Estimates for ideal, clean interfaces

Calculations on P213 CoSi(100) on I-43d Cu15Si4(100) with estimated r2SCAN+rVV10 yield a work of separation of 3 J/m².
With estimated r2SCAN+rVV10, we obtain for trigonal CaZn2P2(10-11) on tetragonal CaMoO4(101) a work of separation of 0.7 J/m².
With estimated r2SCAN+rVV10, we obtain for orthorhombic Ti6Ge5(110) on hexagonal AgCoO2(0001) (remark: this method failed a lab check: work of separation) a work of separation of 2.6 J/m².
Calculations on cubic PdAs2(100) on orthorhombic Sr2Nb2O7(010) with estimated r2SCAN+rVV10 (remark: this method failed a lab check: work of separation) yield a work of separation of 0.4 J/m².
Calculations on cubic Mo(110) on cubic ZnS(100) with estimated r2SCAN+rVV10 (remark: this method failed a lab check: work of separation) yield a work of separation of 2.5 J/m².
Calculations on hexagonal La(0001) on hexagonal Zr(10-10) with estimated r2SCAN+rVV10 yield a work of separation of 2.6 J/m².
Calculations on orthorhombic TiGe2(010) on cubic ScNiBi(110) with estimated r2SCAN+rVV10 (remark: this method failed a lab check: work of separation) yield a work of separation of 2 J/m².
With estimated r2SCAN+rVV10, we obtain for P63/mmc Ta4AlC3(0001) on Fd-3m HfW2(100) a work of separation of 4.9 J/m².
Calculations on orthorhombic NiSi(011) on cubic KF(100) with estimated r2SCAN+rVV10 (remark: this method failed a lab check: work of separation) yield a work of separation of 0.6 J/m².
Calculations on monoclinic Ni3Sn4(100) on hexagonal GaN(11-20) with estimated r2SCAN+rVV10 (remark: this method failed a lab check: work of separation) yield a work of separation of 1.9 J/m².
Calculations on hexagonal Tc(0001) on rhombohedral NaN3(11-20) with estimated r2SCAN+rVV10 (remark: this method failed a lab check: work of separation) yield a work of separation of 0.7 J/m².
Calculations on hexagonal ThNi2(0001) on trigonal Zr5Te6(10-10) with estimated r2SCAN+rVV10 yield a work of separation of 2.7 J/m².
Calculations on Li(110) on BaSO4(100) (baryte structure) with estimated r2SCAN+rVV10 (remark: this method failed a lab check: a work of adhesion's change between two substrates) yield a work of separation of 1 J/m².
Calculations on cubic Ta(110) on cubic CsAu(100) with estimated r2SCAN+rVV10 (remark: this method failed a lab check: work of separation) yield a work of separation of 1.6 J/m².
Calculations on cubic Al(100) on cubic LaTe(100) with estimated r2SCAN+rVV10 yield a work of separation of 1.2 J/m².
Calculations on tetragonal NbRu(101) on hexagonal Ti(10-10) with estimated r2SCAN+rVV10 yield a work of separation of 5.1 J/m².
With estimated r2SCAN+rVV10, we obtain for hexagonal Si3N4(0001) on rhombohedral SbI3(0001) a work of separation of 0.8 J/m².
Calculations on cubic Mg2Sn(110) on rhombohedral Sr2NBr(10-14) with estimated r2SCAN+rVV10 yield a work of separation of 0.7 J/m².
Calculations on rhombohedral RbErO2(10-14) on cubic Sr3BiN(110) with estimated r2SCAN+rVV10 yield a work of separation of 0.7 J/m².
Calculations on monoclinic MoO2(10-1) on rhombohedral Sb2Te3(0001) with estimated r2SCAN+rVV10 (remark: this method failed a lab check: work of separation) yield a work of separation of 0.3 J/m².
Calculations on hexagonal Ru7B3(10-10) on cubic HfRu(110) with estimated r2SCAN+rVV10 yield a work of separation of 4.9 J/m².
With estimated r2SCAN+rVV10, we obtain for P4/nmm AgLaOS(102) on P-3m1 BaMg2Bi2(0001) a work of separation of 1 J/m².
With estimated r2SCAN+rVV10, we obtain for C2/m TiO(20-1) on C2/c Ba2ZnO3(001) (remark: this method failed a lab check: work of separation) a work of separation of 1.3 J/m².
With estimated r2SCAN+rVV10, we obtain for orthorhombic BaAg2(011) on SnSe(100) (Pnma) (remark: this method failed a lab check: work of separation) a work of separation of 0.9 J/m².